Surrogate-model predictions

With ML-r²SCAN+rVV10, we obtain for Al3Sc(111) on a thortveitite-structured Y2Si2O7(111) substrate (remark: this method failed a lab check: a work of adhesion's change between two substrates) a work of separation of 0.98 J/m^2. With ML-r²SCAN+rVV10, we obtain for a monoclinic ScTaO4(010)/orthorhombic antiperovskite Sr3SiO(010) junction a work of separation of 1.54 J/m^2. Calculations on a bcc Na(110)/cubic YB12(110) junction with ML-r²SCAN+rVV10 yield a work of separation of 1.51 J/m^2. Calculations on Cmcm TiSi2(010) on Cmce Ta3I7(001) with ML-r²SCAN+rVV10 (remark: this method failed a lab check: work of separation) yield a work of separation of 0.77 J/m^2. Calculations on a hexagonal AuSn(0001)/orthorhombic Cu2SnTe3(101) junction with ML-r²SCAN+rVV10 yield a work of separation of 1.22 J/m^2. With ML-r²SCAN+rVV10, we obtain for a fluorite-type PtIn2(110)/fcc Cu(111) junction a work of separation of 2.47 J/m^2. Calculations on R-3m MoB2(10-14) on Fddd Ag2SO4(011) with ML-r²SCAN+rVV10 (remark: this method failed a lab check: work of separation) yield a work of separation of 1.54 J/m^2. With ML-r²SCAN+rVV10, we obtain for a cubic Pd13Te3(111)/corundum-type Mg4Nb2O9(0001) junction (remark: this method failed a lab check: work of separation) a work of separation of 1.2 J/m^2. Calculations on a tetragonal MgF2(101)/rosiaite-type PbSb2O6(11-20) junction with ML-r²SCAN+rVV10 yield a work of separation of 0.84 J/m^2. With ML-r²SCAN+rVV10, we obtain for a cubic Yb(111)/cubic YPt3(111) junction a work of separation of 3.08 J/m^2. Calculations on a trigonal Mg3Nb6O11(0001)/hexagonal Ba4Ta2O9(0001) junction with ML-r²SCAN+rVV10 yield a work of separation of 1.61 J/m^2. With ML-r²SCAN+rVV10, we obtain for a tetragonal TiAl(110)/bcc Li(110) junction a work of separation of 1.75 J/m^2. With ML-r²SCAN+rVV10, we obtain for a SiC(111)B (F-43m)/hexagonal GaN(0001)A junction a work of separation of 6.43 J/m^2. Calculations on P-31m Ta2N(11-2-1) on I-43d Th3P4(110) with ML-r²SCAN+rVV10 (remark: this method failed a lab check: work of separation) yield a work of separation of 2.56 J/m^2. With ML-r²SCAN+rVV10, we obtain for a hexagonal HfB2(0001)/orthorhombic Cr3C2(101) junction a work of separation of 5.21 J/m^2. With ML-r²SCAN+rVV10, we obtain for Pm-3m YZn(110) on P4/mcc TaTe4(100) a work of separation of 1.66 J/m^2. Calculations on P4/mmm TiAl(101) on Cc Cu2SiS3(010) with ML-r²SCAN+rVV10 (remark: this method failed a lab check: work of separation) yield a work of separation of 2.1 J/m^2. With ML-r²SCAN+rVV10, we obtain for a monoclinic MgGeO3(11-1)/antifluorite Na2O(111) junction a work of separation of 1.26 J/m^2. With ML-r²SCAN+rVV10, we obtain for a GaSe(0001) (P63/mmc)/trigonal MgI2(01-11) junction a work of separation of 0.17 J/m^2. With ML-r²SCAN+rVV10, we obtain for a C15 ZrW2(100)/cubic Nb3Pt(111) junction a work of separation of 5.18 J/m^2. Calculations on a trigonal Si3N4(10-10)/monoclinic SrGa4O7(001) junction with ML-r²SCAN+rVV10 yield a work of separation of 2.16 J/m^2. Calculations on a cubic TiC(100)/cubic FeSi(110) junction with ML-r²SCAN+rVV10 (remark: this method failed a lab check: work of separation) yield a work of separation of 2.96 J/m^2. Calculations on a cubic PtP2(100)/cubic ZnSe(110) junction with ML-r²SCAN+rVV10 yield a work of separation of 0.91 J/m^2. Calculations on a cubic YMg(100)/rhombohedral Bi(0001) junction with ML-r²SCAN+rVV10 yield a work of separation of 1.82 J/m^2.